Rough figures, taken from calculations and perturbed at random

ordered Hf0.5Zr0.5O2 (space group Pc, no. 7), magnesium substituting for hafnium next to tantalum substituting for hafnium, an ordered alloy by approximate HSE06 → binding energy E_b (positive if bound) for E_F = E_v + E_g/2 0.59 eV
MgO (space group Fm-3m), Al on Mg's site next to Li on Mg's site by approximate HSE06 → binding energy E_b (positive if bound) for p-type limit, E_F = E_v 0.2 eV
monoclinic HfO2 (space group P21/c, no. 14), tantalum interstitial migration, q=+2, unpaired electrons: 1 by approximate HSE06 → migration energy (E_m) parallel to [1 0 1] 3.02 eV
wurtzite AlN (space group P63mc), Y on Al's site next to a vacancy of Al by approximate HSE06 (remark: Y_Al–v_Al can rearrange into a lower defect) → (1-/2-) double acceptor level above the valence band 2.46 eV
GaN, arsenic substituting for nitrogen next to beryllium at an interstitial site by approximate HSE06 → binding energy E_b (positive if bound) for As_{N}^× + Be_{i}^•• -> (As_{N}–Be_{i})^•• 0.16 eV
GaInO4Zn (space group P2/m, no. 10), tungsten substituting for indium next to a zinc vacancy, an ordered alloy by approximate HSE06 → binding energy E_b (positive if bound) for W_{In}^•• + V_{Zn}′′ -> (W_{In}–V_{Zn})^× 1.71 eV
α-Al2O3, carbon substituting for oxygen next to gallium substituting for aluminum by approximate HSE06 → binding energy E_b (positive if bound) for C_{O}^•• + Ga_{Al}^× -> (C_{O}–Ga_{Al})^•• 0.5 eV
Si (space group Fd-3m), W migration by the interstitial mechanism, diamond-cubic, charge 0 by approximate HSE06 (remark: At the highest saddle the closed shell isn't the lowest electronic state; If the spin changes on the way, to 2 unpaired electrons, the barrier in r2SCAN could be as low as 2.33 eV; If the spin changes on the way, to 2 unpaired electrons, the barrier in HSE06 could be as low as 2.27 eV; If the spin changes on the way, to 4 unpaired electrons, the barrier in r2SCAN in the smaller cell could be as low as 2.49 eV) → 3D migration energy barrier E_m 2.8 eV